compound & symmetry & method & predicted least direct gap [eV] \\
\hline
MgZn$_{2}$S$_{3}$ & Cc, No. 9 & ML-hybrid DFT (HSE06) & 3.72 \\